Approximate values from a learned model for real and hypothetical materials (not first-principles results)

ML-HSE06+SOC run on interface of InxGa1−xAs (x = 0.5) with In0.125Al0.875As0.625P0.375, (001) orientation, at the in-plane lattice constant of InP (remark: this method failed a lab check) finished: conduction band offset (In0.125Al0.875As0.625P0.375 relative to In0.5Ga0.5As) = 0.53 eV
ML-HSE06+SOC run on interface of AlxGa1−xSb (x = 0.5625) with In0.1875Al0.8125As0.25Sb0.75, (001) orientation, at the in-plane lattice constant of InAs (remark: this method failed a lab check) finished: conduction band offset (In0.1875Al0.8125As0.25Sb0.75 relative to Al0.5625Ga0.4375Sb) = -0.01 eV
ML-HSE06+SOC run on In0.875Ga0.125As/AlP on InAs0.75Sb0.25(001) (remark: this method failed a lab check) finished: conduction band offset (AlP relative to In0.875Ga0.125As) = 0.49 eV
ML-HSE06+SOC run on interface of Al0.6875Ga0.3125As0.75P0.25 with AlAs, (001) orientation, at the in-plane lattice constant of ZnS (remark: this method failed a lab check) finished: conduction band offset (AlAs relative to Al0.6875Ga0.3125As0.75P0.25) = -0.17 eV